Surrogate-model predictions

{"formula": "Ca-terminated CaZrO₃(010)–Cu(111) interface", "xc": "ML-predicted r2SCAN+rVV10", "remark": "this method failed a lab check: a work of adhesion's change between two substrates", "W_sep [J/m²]": 1.14}
{"formula": "P-62m TaN(11-20) on P63/mcm Y5Si3(10-10)", "xc": "ML-predicted r2SCAN+rVV10", "W_sep [J/m²]": 3.11}
{"formula": "I4/mmm Bi₂O₂Te(101) covered by P6̄m2 NbN(101̄1)", "xc": "ML-predicted r2SCAN+rVV10", "remark": "this method failed a lab check: work of separation", "W_sep [J/m²]": 2.57}
{"formula": "YVO₄(110)–Al(111) interface", "xc": "ML-predicted r2SCAN+rVV10", "remark": "this method failed a lab check: a work of adhesion's change between two substrates", "W_sep [J/m²]": 0.81}
{"formula": "Cmcm CaTi₂O₄(010) covered by P6̄m2 TaN(101̄0)", "xc": "ML-predicted r2SCAN+rVV10", "W_sep [J/m²]": 2.27}